Na(110)/BN(110) (zinc blende structure) by ML-r2SCAN+rVV10 (remark: this method failed a lab check) → W_sep 0.53 J m⁻²
Zr(0001)/Nb-ended NbB₂(0001) (aluminium diboride structure) by ML-r2SCAN+rVV10 (remark: this method failed a lab check) → W_sep 4.56 J m⁻²
Pt3Sn(111) on HfN(110) (rock salt structure) by ML-r2SCAN+rVV10 (remark: this method failed a lab check) → W_sep 3.67 J m⁻²
TiAl(101)/BaO(001) (rock salt structure) by ML-r2SCAN+rVV10 (remark: this method failed a lab check) → W_sep 1.20 J m⁻²
Pb(001)/Si₃N₄(0001) (β-silicon nitride structure) by ML-r2SCAN+rVV10 (remark: this method failed a lab check) → W_sep 0.63 J m⁻²
Os(0001)/AlPO₄(101̄2) (berlinite structure) by ML-r2SCAN+rVV10 (remark: this method failed a lab check) → W_sep 0.97 J m⁻²
TiN(001)/CaWO₄(112) (scheelite structure) by ML-r2SCAN+rVV10 (remark: this method failed a lab check) → W_sep 0.83 J m⁻²
TiN(001) on Ta-ended TaB2(0001) (aluminium diboride structure) by ML-r2SCAN+rVV10 (remark: this method failed a lab check) → W_sep 3.08 J m⁻²